Estimated by a model fitted to DFT

Compound; Method; Remark; Interfacial work of separation [J m-2]
Mg (0001) on top of NbB (111); ML-estimated r²SCAN+rVV10; -; 2.53
Ti5Al2C3 (0001) on top of ScGe (111); ML-estimated r²SCAN+rVV10; -; 3.23
Co2FeAl (111) on top of BAs (110); ML-estimated r²SCAN+rVV10; this method failed a lab check: work of separation; 2.84
Nb3Pt (110) on top of TlI (001); ML-estimated r²SCAN+rVV10; this method failed a lab check: work of separation; 1.45
Cu3Au (100) on top of ZrRu (100); ML-estimated r²SCAN+rVV10; -; 3.73
Ag2F (10-10) on top of TaN (11-20) [P-6m2]; ML-estimated r²SCAN+rVV10; -; 2.82
I4/m Ti5Te4(100) on Fm-3m NaBr(110); ML-estimated r²SCAN+rVV10; this method failed a lab check: work of separation; 0.21
ZrRu (100) on top of RbYS2 (10-11); ML-estimated r²SCAN+rVV10; this method failed a lab check: work of separation; 1.33